Predictions of a model fitted to DFT for possibly hypothetical materials (not simulated directly)

tetragonal MoSi2(001)/trigonal La2O2Se(01-11) stack
functional: ML-r²SCAN+rVV10 with HSE06 band edges
remark: this method failed a lab check
Schottky barrier Φn: 1.1 eV

tetragonal TiAlN2(001) [rock salt (100)]/cubic GaN(110) stack
functional: ML-r²SCAN+rVV10 with HSE06 band edges
remark: this method failed a lab check
Schottky barrier Φn: 0.6 eV

orthorhombic NiB(010)/cubic Cu2O(110) stack
functional: ML-r²SCAN+rVV10 with HSE06 band edges
remark: this method failed a lab check
Schottky barrier Φn: 1.2 eV

tetragonal YSi2(001)/rhombohedral ZnPdF6(01-12) stack
functional: ML-r²SCAN+rVV10 with HSE06 band edges
remark: this method failed a lab check
Schottky barrier Φn: 0.8 eV

cubic Ni3Si(100)/cubic CsHgF3(100) stack
functional: ML-r²SCAN+rVV10 with HSE06 band edges
remark: this method failed a lab check
Schottky barrier Φn: 0.0 eV

cubic NiAl(110)/tetragonal Bi2O2Te(101) stack
functional: ML-r²SCAN+rVV10 with HSE06 band edges
remark: this method failed a lab check
Schottky barrier Φn: -0.5 eV

orthorhombic Y3Ge5(011)/orthorhombic AlGaN2(010) [wurtzite (10-10)] stack
functional: ML-r²SCAN+rVV10 with HSE06 band edges
remark: this method failed a lab check
Schottky barrier Φn: 1.9 eV

cubic Co(111)/orthorhombic BiGaO3(010) stack
functional: ML-r²SCAN+rVV10 with HSE06 band edges
remark: this method failed a lab check
Schottky barrier Φn: 1.3 eV

orthorhombic Ta5B6(010)/cubic TmNiSb(110) stack
functional: ML-r²SCAN+rVV10 with HSE06 band edges
remark: this method failed a lab check; 4f levels left out
Schottky barrier Φn: 0.1 eV

hexagonal NbGe2(10-10)/trigonal Mg4Ta2O9(0001) stack, coincidence cell 2
functional: ML-r²SCAN+rVV10 with HSE06 band edges
remark: this method failed a lab check
Schottky barrier Φn: 1.5 eV

orthorhombic SrSn(010)/orthorhombic BaTiO3(010) stack
functional: ML-r²SCAN+rVV10 with HSE06 band edges
remark: this method failed a lab check
Schottky barrier Φn: 0.1 eV

tetragonal W5Si3(110)/hexagonal MoS2(0001) stack
functional: ML-r²SCAN+rVV10 with HSE06 band edges
remark: this method failed a lab check
Schottky barrier Φn: 0.6 eV

cubic PdCu3(111)/tetragonal CuAlS2(101) stack
functional: ML-r²SCAN+rVV10 with HSE06 band edges
remark: this method failed a lab check
Schottky barrier Φn: 1.8 eV

cubic Al(100)/monoclinic Nb2O5(100) stack
functional: ML-r²SCAN+rVV10 with HSE06 band edges
remark: this method failed a lab check
Schottky barrier Φn: 0.2 eV

orthorhombic Cu3Ge(100)/rhombohedral AlF3(10-11) stack
functional: ML-r²SCAN+rVV10 with HSE06 band edges
remark: this method failed a lab check
Schottky barrier Φn: 3.1 eV

cubic ScNi2(111)/cubic ZnAl2O4(110) stack
functional: ML-r²SCAN+rVV10 with HSE06 band edges
remark: this method failed a lab check
Schottky barrier Φn: 2.1 eV

cubic Pt(111)/orthorhombic Cu3PSe4(010) stack
functional: ML-r²SCAN+rVV10 with HSE06 band edges
remark: this method failed a lab check
Schottky barrier Φn: 0.5 eV

Pm-3m CoAl(110) on Pca21 Bi2MoO6(100)
functional: ML-r²SCAN+rVV10 with HSE06 band edges
remark: this method failed a lab check
Schottky barrier Φn: 0.3 eV

cubic Ac(110)/cubic RbH(100) stack
functional: ML-r²SCAN+rVV10 with HSE06 band edges
remark: this method failed a lab check
Schottky barrier Φn: 0.4 eV

cubic Al(111)/monoclinic La2SiO5(010) stack, coincidence cell 2
functional: ML-r²SCAN+rVV10 with HSE06 band edges
remark: this method failed a lab check
Schottky barrier Φn: 1.9 eV

cubic TbZn(100)/orthorhombic KO(010) stack, coincidence cell 4
functional: ML-r²SCAN+rVV10 with HSE06 band edges
remark: this method failed a lab check; 4f levels left out
Schottky barrier Φn: 1.2 eV

P63mc MoN(10-10) on Pnma YF3(010)
functional: ML-r²SCAN+rVV10 with HSE06 band edges
remark: this method failed a lab check
Schottky barrier Φn: 3.3 eV

hexagonal NbN(10-10)/tetragonal CdZnTe2(112) [zincblende (110)] stack
functional: ML-r²SCAN+rVV10 with HSE06 band edges
remark: this method failed a lab check
Schottky barrier Φn: 1.3 eV

tetragonal WSi2(001)/cubic Rb2O(100) stack
functional: ML-r²SCAN+rVV10 with HSE06 band edges
remark: this method failed a lab check
Schottky barrier Φn: 2.1 eV

cubic HfN(100)/cubic AlP(100) stack
functional: ML-r²SCAN+rVV10 with HSE06 band edges
remark: this method failed a lab check
Schottky barrier Φn: 0.6 eV

P-6m2 TaN(10-10) on P-4m2 CdZnTe2(100) [zincblende (110)]
functional: ML-r²SCAN+rVV10 with HSE06 band edges
remark: this method failed a lab check
Schottky barrier Φn: 1.2 eV

P63/mmc Hf(0001) on P-1 HfZrO4(110) [baddeleyite (110)]
functional: ML-r²SCAN+rVV10 with HSE06 band edges
remark: this method failed a lab check
Schottky barrier Φn: 0.8 eV

orthorhombic PtGe(001)/orthorhombic PtGeSe(010) stack
functional: ML-r²SCAN+rVV10 with HSE06 band edges
remark: this method failed a lab check
Schottky barrier Φn: 0.3 eV

hexagonal C(0001)/cubic TmNiSb(110) stack
functional: ML-r²SCAN+rVV10 with HSE06 band edges
remark: this method failed a lab check; 4f levels left out
Schottky barrier Φn: 0.3 eV

trigonal Ta2C(0001)/orthorhombic Sr2Si(001) stack
functional: ML-r²SCAN+rVV10 with HSE06 band edges
remark: this method failed a lab check
Schottky barrier Φn: 0.3 eV

P63/mmc Ru(0001) on Cmcm BaPdS2(110)
functional: ML-r²SCAN+rVV10 with HSE06 band edges
remark: this method failed a lab check
Schottky barrier Φn: 0.0 eV

C2/m TiO(20-1) on Fm-3m CaS(100)
functional: ML-r²SCAN+rVV10 with HSE06 band edges
remark: this method failed a lab check
Schottky barrier Φn: 0.4 eV